Estimated by a model fitted to DFT

bixbyite yttrium(III) oxide (Ia-3), migration of the nitrogen interstitial, q=-1
functional: surrogate r2SCAN
migration barrier: 1.45 eV

tetragonal tin(II) oxide (P4/nmm), migration of the nitrogen interstitial, q=-3
functional: surrogate HSE06
migration barrier: 1.24 eV

rhombohedral yttrium oxide fluoride (R-3m), migration of the antimony interstitial, q=+5
functional: ML-estimated r2SCAN
migration barrier: 2.9 eV

rutile germanium oxide (P4$_2$/mnm), migration of the platinum interstitial, q=0
functional: ML-HSE06
migration barrier: 0.81 eV

garnet Y$_3$Al$_5$O$_{12}$ (Ia-3d), migration of the tungsten interstitial, q=+3
functional: ML-predicted r2SCAN
migration barrier: 1.47 eV

indium monophosphide (InP), migration of the ruthenium interstitial, q=+1
functional: ML-r2SCAN
migration barrier: 0.81 eV

SnO2 (P42/mnm), Ge migration by the interstitial mechanism, rutile, charge 0
functional: estimated r2SCAN
migration barrier: 0.62 eV

germanium (Ge), titanium–vacancy pair moving on the germanium sublattice, q=-2
functional: ML-r2SCAN
migration barrier: 1.21 eV

4H-carborundum (P6$_3$mc), migration of the rhenium interstitial, q=0
functional: ML-predicted r2SCAN
migration barrier: 2.03 eV

rutile titanium(IV) oxide (P4$_2$/mnm), migration of the fluorine interstitial, q=-1
functional: ML-HSE06
migration barrier: 0.58 eV

wurtzite beryllium monoxide (P6$_3$mc), iron–vacancy pair moving on the beryllium sublattice, q=0
functional: ML-estimated r2SCAN
migration barrier: 2.57 eV

HfZrO4 (Pc), Ta migration by the interstitial mechanism, ordered ferroelectric, charge +3
functional: surrogate r2SCAN
migration barrier: 2.34 eV

hexagonal boron nitride (P6$_3$/mmc), migration of the ruthenium interstitial, q=0
functional: ML-r2SCAN
migration barrier: 0.31 eV

La2O3 (P-3m1), C migration by the vacancy mechanism, hexagonal, on O's site, paired with a vacancy of O, charge -2
functional: ML-estimated HSE06
migration barrier: 2.18 eV

corundum aluminium oxide (R-3c), silicon–vacancy pair moving on the oxygen sublattice, q=0
functional: surrogate r2SCAN
migration barrier: 3.59 eV

SiGe (F-43m), O migration by the interstitial mechanism, ordered zinc-blende, charge -2
functional: ML-predicted r2SCAN
migration barrier: 1.75 eV